Within ML-r2SCAN+rVV10, K(110)/PtSi(111) (remark: this method failed a lab check) is found to have an ideal work of separation (W_sep) of 1.4 J m⁻².